ML-r2SCAN with HSE06 band edges gives antisite Ba on the Au sublattice in BaAuOF (Cmme, orthorhombic) (in the growth that favours it most) (remark: further charges may be stable) a formation energy with Fermi level in mid gap of 2.80 eV.